Surrogate-model predictions for known or invented materials (not calculations)

ML-r²SCAN+rVV10 with HSE06 band edges run on FeNi3 (111) on top of GeS (100) (remark: this method failed a lab check) finished: Ec − EF at the interface = 0.64 eV
ML-r²SCAN+rVV10 with HSE06 band edges run on PrMg (100) on top of LiC (011), fit 4 (remark: this method failed a lab check; 4f levels left out) finished: Ec − EF at the interface = 0.38 eV
ML-r²SCAN+rVV10 run on ordered Dy2Zn0.5Cd0.5S4 (space group #2), neutral S monovacancy (V_S), S-rich regime finished: defect formation enthalpy ΔHf = 3.73 eV
ML-DFT-r2SCAN run on film of CoGe on amorphous ZrO2, with 4.5 interfacial O atoms per nm² (remark: a learned potential made the glass; this method failed a lab check) finished: Φm,eff = 4.77 eV